Calculated results with some random noise added

| Crystal | Case | Functional | Remark | -3/-5 level, VBM-referenced [eV] |
|---|---|---|---|---|
| polar orthorhombic HfO2 | substitutional Ta on the Hf site immediately neighbouring C substituting for O | approximate HSE06 | some electrons of C_O–Ta_Hf(-5) may be the host's own; C_O–Ta_Hf(-5) may not be converged | 5.98 |